Estimated by a model fitted to DFT

Within ML-estimated r²SCAN+rVV10, LaMg3(110) covered by SrMg(110) is found to have a work of separation per unit area of 1.3 J/m2.
Within ML-estimated r²SCAN+rVV10, Ag(001) on BeO(10−10) (wurtzite structure) (remark: this method failed a lab check: a work of adhesion's change between two substrates) is found to have an interface separation energy of 0.6 J/m2.
Within ML-estimated r²SCAN+rVV10, Pnnm CrB4(001) on R-3m TlBiTe2(0001) (remark: this method failed a lab check: work of separation) is found to have a work of separation per unit area of 1 J/m2.
Within ML-estimated r²SCAN+rVV10, LaZn(100) covered by LaPd3(100) is found to have a work of separation per unit area of 3.5 J/m2.
cubic ZnS(111)A covered by Bi2O2Se(101) was studied in ML-estimated r²SCAN+rVV10, where its work of separation per unit area equals 0.6 J/m2.
Within ML-estimated r²SCAN+rVV10, Pnma YScO3(001) on R-3m NaLuS2(10-14) is found to have a work of separation per unit area of 1.1 J/m2.
Within ML-estimated r²SCAN+rVV10, HfTe3(001) covered by Nb6C5(11-1) is found to have a work of separation per unit area of 1.8 J/m2.
Within ML-estimated r²SCAN+rVV10, P42/mnm RuO2(110) on P63/mmc Sc2O2S(0001) (remark: this method failed a lab check: work of separation) is found to have a work of separation per unit area of 0.9 J/m2.